# ML estimates

We ran ML-r²SCAN on the 4H-SiC(0001̄)/ScRh₃ interface and found that its interface energy is 0.48 J/m².
When ordered Na₀.₅Li₀.₅F [Pnma, No. 62] is calculated with ML-r²SCAN, the electron effective mass is 0.63 electron masses.